| formula | space group | system | functional | result |
|---|---|---|---|---|
| AsHO4Zn2 | P21 | - | ML-r²SCAN | phonon free energy at 100 K 91.1 meV per atom |
| HfMnNi3Pt3 | P1 | - | ML-r²SCAN | Debye temperature θ_D 324 K |
| CrMn2S2Te | Ibam | - | ML-r²SCAN | m* (hole polaron) 1.65 m_0 |
| NW3Zn2 | P4132 | - | ML-r²SCAN | elastic stiffness C12 197 GPa |
| AsPbRb | P63mc | - | ML-r2SCAN with spin–orbit coupling | conduction-band spin-splitting constant α 1.2906 eV Å |
| Mg3Rh4Zr | R-3m | - | ML-r²SCAN | mean imaginary dielectric constant ε₂ due to interband transitions at wavelengths of 800 to 2500 nm 29.9 |
| AlRuIrB2 | I-4m2 | - | ML-r²SCAN | transverse wave speed c_T 3.60 km s⁻¹ |
| FeRh2Sr | R-3m | - | ML-r²SCAN | lowest of the three principal unscreened plasma energies 1.55 eV |
| AcAsO4 | P21/c | - | ML-r²SCAN | electron effective mass m_n* (density of states) 0.45 m_0 |
| O6PuTlV | C2 | - | ML-HSE | optical index n 2.01 |
| GaInRh | F-43m | - | ML-r²SCAN | ε″ (interband, 5 eV) 6.61 |
| Mn2Te4Zr | P4122 | at T = 300 K | ML-r²SCAN | anharmonic phonon linewidth as a percentage of phonon frequency (weighted by heat capacity) 3.03 |
| In4Mg | P-3m1 | - | ML-r2SCAN+rVV10 | E_coh per atom 2.47 eV per atom |
| Ca3In3Ir2Zn | P-62m | - | ML-r²SCAN | R at λ = 650 nm 62.6 % |
| Ga4TaY2Zn3 | P-4m2 | - | ML-r²SCAN | average sound speed v_avg 2.87 km s⁻¹ |
| PtSi64 | P-43m | - | ML-r²SCAN | optical index n 3.54 |
| CrLaO8P2 | P-3 | - | ML-r2SCAN+U shifted to the HSE06 gap | refractive index perpendicular to the c axis at 589 nm 1.80 |
| Ga2GeTe4 | I-4 | - | ML-r2SCAN+rVV10 | electron mass m* in the basal (ab) plane 0.39 m_0 |
| Ba5Ta4O15 | P-3c1 | - | ML-r²SCAN | polaron binding energy for electrons 246 meV |
| MoO6Ta3 | Cmmm | - | ML-r²SCAN | elastic stiffness C12 126 GPa |
| IrGe | R-3m | - | ML-r2SCAN+rVV10 | density 13.7 g/cc |
| AgS6Ti2Tl3 | C2/m | - | ML-r²SCAN | electron effective mass m_n* (density of states) 2.8 m_0 |
| Al3CuZr12 | Pmma | - | ML-r²SCAN | hyperbolic window width 0.000 eV |
| CuMn3Ti4 | P4/mmm | - | ML-r²SCAN | wavelength of the dip in reflectivity 528 nm |
| BCd3N3 | P63/mmc | - | ML-r²SCAN | electronic polarizability volume 15.5 Å³ per formula unit |
| Nd3O6Tl | Pnnm | - | ML-r²SCAN | polaron binding energy for electrons 113 meV |
| P63/mmc AgCoO2 (10-10)/Fm-3m HgF2 (110) | - | - | ML-r2SCAN+rVV10 | interfacial dipole shift -0.42 eV |
| DyAsS3 | R3m | - | ML-r2SCAN shifted to the HSE06 gap | refractive index perpendicular to the c axis at 589 nm 3.06 |
| F48Ir7Mg8Tl | R-3 | - | ML-r²SCAN | max. atomic moment 0.61 μ_B |
| As3GeKSi2 | C2/m | - | ML-r2SCAN+rVV10 | upper limit of the phonon spectrum 452 cm⁻¹ |
| Na3Cr3TiO8 | R-3m | - | ML-r2SCAN+U | μ_0M_s 0.003 T |
| Fe7Mg2Nb4 | R-3m | - | ML-r²SCAN | μ_0M_s 0.007 T |